In9Pd7Rh14 (space group C2/m) by ML-r2SCAN → average imaginary part of the interband relative permittivity (800–2500 nm) 55.3
Sc6CoAl2 (space group P-62m) by ML-r2SCAN → average imaginary part of the interband relative permittivity (800–2500 nm) 29.9
Er3Mg6Zr3Ni4Pt3 (space group P63/mmc) by ML-r2SCAN → average imaginary part of the interband relative permittivity (800–2500 nm) 44.3
Ag2Cu2Zn (space group Cmc21) by ML-r2SCAN → average imaginary part of the interband relative permittivity (800–2500 nm) 40.7
Ba3Al4Tc2 (space group P-62m) by ML-r2SCAN → average imaginary part of the interband relative permittivity (800–2500 nm) 26.1
Sc2Ni2Rh (space group P4/mbm) by ML-r2SCAN → average imaginary part of the interband relative permittivity (800–2500 nm) 42.7
Y2Cu3Ga (space group P63/mmc) by ML-r2SCAN → average imaginary part of the interband relative permittivity (800–2500 nm) 42.6
Ti10Co5Se8S (space group R-3c) by ML-r2SCAN → average imaginary part of the interband relative permittivity (800–2500 nm) 25.3
Y4ZrScPtRh (space group P-3m1) by ML-r2SCAN → average imaginary part of the interband relative permittivity (800–2500 nm) 38.7
Sr2Mg3Cu2 (space group C2/m) by ML-r2SCAN → average imaginary part of the interband relative permittivity (800–2500 nm) 36.7
InGa4Bi (space group F-43m) by ML-r2SCAN → average imaginary part of the interband relative permittivity (800–2500 nm) 97.6
TaRh2Cu (space group P4/mmm) by ML-r2SCAN → average imaginary part of the interband relative permittivity (800–2500 nm) 21.5